Estimates, from a fitted model

# ML-estimated Young's modulus [GPa]
Ir5P3 = 250
Sc0.92Ag0.08 = 78
La3V0.56P0.44O7 = 130
TlGa6 = 41
Ho1.94Lu0.06O3 = 180
HfZrNbCrN4 = 380
YbIn14Ir2Se9 = 57
Li2CoSiO4 [Pc] = 120
Ti2V3Ce4N = 90
HfNbCN = 460
Gd2NbO8Ta [P4_2/mnm] = 180
Si2Os = 300
Al0.8Co6.32Yb0.264W0.616 = 210
Ru7N3 = 280
SmFeNi2Te5 = 65
Ga8Fe = 120
Hf6CaAs2 [P-62m] = 160
Nb3.93Ge0.07 = 90
MgAs = 76
AgPF6 = 17
Cu6Si7Ni16 = 210
Hf3Mg3C = 120
Ca2Lu3Ag3Ge4 = 110
TiP0.0099C0.3201N0.58 = 450